orthorhombic TiV2B4 (Pmma), neutral titanium vacancy (Vac_Ti), at the Ti-rich extreme
functional: ML-r2SCAN
formation energy: 4.73 eV

orthorhombic ordered Cs1.2K0.8Mg2Te2Se (P212121)
functional: ML-r2SCAN+rVV10
estimated band gap: 2.52 eV